Estimated by a model fitted to DFT

Within estimated r2SCAN+rVV10, K2PdCl4(111) covered by Li2Te(111) is found to have a work of separation of 0.3 J/m².

Within estimated r2SCAN+rVV10, Sr2Sn(100) covered by BaPdS2(010) is found to have a work of separation of 1.1 J/m².

Li3As(0001) covered by Nb2GaC(0001) was studied in estimated r2SCAN+rVV10 (remark: this method failed a lab check: work of separation), where its work of separation equals 1.5 J/m².

P63/mmc Co(10-11) on P6422 TaSi2(10-10) was studied in estimated r2SCAN+rVV10, where its work of separation equals 4.1 J/m².

Within estimated r2SCAN+rVV10, Fm-3m Al(110) on P63/mmc Re(0001) is found to have a work of separation of 3.6 J/m².

RuIn3(101) covered by Ti5Se4(100) was studied in estimated r2SCAN+rVV10 (remark: this method failed a lab check: work of separation), where its work of separation equals 1.4 J/m².

Within estimated r2SCAN+rVV10, RbLaSe2(0001) covered by TaS2(0001) (remark: this method failed a lab check: work of separation) is found to have a work of separation of 0.4 J/m².

Within estimated r2SCAN+rVV10, Pm-3m LaPb3(111) on P-3m1 MgBr2(0001) (remark: this method failed a lab check: work of separation) is found to have a work of separation of 0.3 J/m².

Within estimated r2SCAN+rVV10, PdHg(111) covered by FeCo(110) is found to have a work of separation of 3 J/m².

Within estimated r2SCAN+rVV10, BaAgSb(11-20) covered by FeCo(110) (remark: this method failed a lab check: work of separation) is found to have a work of separation of 1.9 J/m².

Cc Cu2SiS3(010) on I-42m Cu2ZnGeS4(103) was studied in estimated r2SCAN+rVV10, where its work of separation equals 0.8 J/m².

Within estimated r2SCAN+rVV10, Mo3Si(100) covered by Pt2Ge(10-10) is found to have a work of separation of 4.9 J/m².

Zr5Te4(100) covered by PtGe(001) was studied in estimated r2SCAN+rVV10, where its work of separation equals 1.2 J/m².

Within estimated r2SCAN+rVV10, Sb2Te2Se(0001) covered by As2S3(010) is found to have a work of separation of 0.3 J/m².

Within estimated r2SCAN+rVV10, PaN(111) covered by HoTe(100) is found to have a work of separation of 2 J/m².

Within estimated r2SCAN+rVV10, Fm-3m Co(111) on P4/mmm NbRu(110) is found to have a work of separation of 4.9 J/m².

KLaS2(0001) covered by WC(10-11) was studied in estimated r2SCAN+rVV10 (remark: this method failed a lab check: work of separation), where its work of separation equals 0.3 J/m².

Within estimated r2SCAN+rVV10, KF(100) covered by RbLaO2(10-14) is found to have a work of separation of 0.7 J/m².

Within estimated r2SCAN+rVV10, Sr2NI(11-20) covered by Cs(110) (remark: this method failed a lab check: work of separation) is found to have a work of separation of 0.3 J/m².

HfSe3(001) covered by Na3AgO2(001) was studied in estimated r2SCAN+rVV10, where its work of separation equals 0.5 J/m².

TaNi2(001) covered by MnPt(001) was studied in estimated r2SCAN+rVV10, where its work of separation equals 4.3 J/m².

AgMg(110) on KMgF3(110) (cubic perovskite structure) was studied in estimated r2SCAN+rVV10 (remark: this method failed a lab check: a work of adhesion's change between two substrates), where its work of separation equals 0.7 J/m².

Within estimated r2SCAN+rVV10, MoN(10-10) covered by Zr3Si(100) is found to have a work of separation of 3.9 J/m².

Within estimated r2SCAN+rVV10, Ag(100) covered by NbIr(100) is found to have a work of separation of 3.2 J/m².